## C3H6CuO7P in No. 2
ML-r2SCAN+rVV10 results
vibrational free energy (100 K): 176 meV/atom

## Al2LiAgSe4 in No. 1
ML-DFT (r2SCAN) results
vibrational free energy (100 K): 31 meV/atom

## AgAl2KO4 in No. 10
ML-DFT (r2SCAN) results
vibrational free energy (100 K): 70 meV/atom

## TiCaO3 in No. 161
ML-r2SCAN+U results
vibrational free energy (100 K): 65 meV/atom

## FeAgO2 in No. 13
ML-r2SCAN+U results
vibrational free energy (100 K): 53 meV/atom

## Tl2TiTe5 in Pnma
ML-DFT (r2SCAN) results
vibrational free energy (100 K): 4 meV/atom

## GdNaO2 in No. 166
ML-r2SCAN+U results
vibrational free energy (100 K): 46 meV/atom

## KMnCO3F in No. 167
ML-r2SCAN+U results
vibrational free energy (100 K): 78 meV/atom

## GaCd2HfTe4 in No. 121
ML-r2SCAN+rVV10 results
vibrational free energy (100 K): 8 meV/atom

## USnMgO6 in No. 150
ML-DFT (r2SCAN) results
vibrational free energy (100 K): 65 meV/atom

## SnZnSbP in No. 24
ML-DFT (r2SCAN) results
vibrational free energy (100 K): 25 meV/atom

## Co4Ca2AsP3 in No. 166
ML-DFT (r2SCAN) results
vibrational free energy (100 K): 41 meV/atom

## Na2CoCl4 in Pnma
ML-r2SCAN+U results
vibrational free energy (100 K): 23 meV/atom

## BaBHS2O2 in No. 2
ML-DFT (r2SCAN) results
vibrational free energy (100 K): 101 meV/atom

## MnSiSe4 in No. 10
ML-r2SCAN+rVV10 results
vibrational free energy (100 K): 30 meV/atom

## Cr2Zr2Se3S4 in No. 166
ML-r2SCAN+rVV10 results
vibrational free energy (100 K): 33 meV/atom

## BaYSbO6 in No. 149
ML-DFT (r2SCAN) results
vibrational free energy (100 K): 58 meV/atom

## CoBF5 in No. 15
ML-r2SCAN+U results
vibrational free energy (100 K): 72 meV/atom

## CaAg2GeS4 in I222
ML-DFT (r2SCAN) results
vibrational free energy (100 K): 25 meV/atom

## Ga3Nb10Si8C in No. 92
ML-DFT (r2SCAN) results
vibrational free energy (100 K): 46 meV/atom

## MoAlO4 in No. 60
ML-r2SCAN+U results
vibrational free energy (100 K): 80 meV/atom

## Li7SbS6 in R3
ML-DFT (r2SCAN) results
vibrational free energy (100 K): 45 meV/atom

## IrAsP in No. 14
ML-DFT (r2SCAN) results
vibrational free energy (100 K): 46 meV/atom

## PbTl2ZrSe6 in No. 1
ML-r2SCAN+rVV10 results
vibrational free energy (100 K): 9 meV/atom

## Mn3K4F10 in No. 139
ML-r2SCAN+U results
vibrational free energy (100 K): 33 meV/atom

## Mn5CaSe6 in No. 12
ML-DFT (r2SCAN) results
vibrational free energy (100 K): 18 meV/atom

## SrSc(GeO3)2 in P-1
ML-DFT (r2SCAN) results
vibrational free energy (100 K): 65 meV/atom

## AlV3C in No. 63
ML-DFT (r2SCAN) results
vibrational free energy (100 K): 63 meV/atom

## CaB5O7F3 in No. 36
ML-DFT (r2SCAN) results
vibrational free energy (100 K): 115 meV/atom

## Ta2Fe3Ge in P-3m1
ML-DFT (r2SCAN) results
vibrational free energy (100 K): 33 meV/atom

## K4Tl8SnGe2S12 in Pc
ML-r2SCAN+rVV10 results
vibrational free energy (100 K): 16 meV/atom

## W3Mo2Ga2YLiO14 in No. 8
ML-r2SCAN+U results
vibrational free energy (100 K): 69 meV/atom